Estimates, from a fitted model

Columns: ML-estimated band gap [eV]; ML-estimated atomic volume Ω [Å³ per atom]; ML-estimated Vickers hardness [GPa]
AgTa4N7, 1.5 11.84 14.7
SrHCl0.97Br0.03, 4.8 19.76 1.36
In0.58Ga0.42P, 1.9 23.1 6.1
SrZn1.75Be0.25Sb2 (P-3m1), 0.30 26.3 2.55
Ba4GaAgSe6, 2.3 29.8 2.36
RbI0.9Br0.1O3, 3.9 18.68 1.72
RbCeCuS3, 1.6 25.2 2.11
W0.75Sn0.25S2, 1.4 19.55 4.34
BaSiP2, 1.8 24.7 5.9
Ba2YNbS6, 1.5 24.8 2.80
EuAgAs4O12, 3.0 13.67 6.1
ZnTe0.25Se0.75, 2.3 23.9 1.44
LiCu3Ge2O6, 2.5 11.69 5.4
Al2GaSb3, 1.3 28.9 4.03
GeTe0.9Se0.1 (R3m), 0.66 26.9 1.18
Sr2.9Ca0.1Fe2O5Cl2, 2.2 15.43 3.50
Na3.68Li0.32I2O, 3.7 24.8 0.95
YSeBiO2, 1.2 18.44 3.04
EuY2Se4, 1.7 26.8 2.37
Sb2SeI2O11, 3.6 15.13 4.27
Ca0.85Ba0.15Li2P2O7, 7.8 11.99 4.28
LaMnNi2H7, 1.4 8.78 3.44
Bi0.4Cu1.6O, 1.3 14.55 2.07
CrC6O5.74S0.26, 3.3 15.91 3.69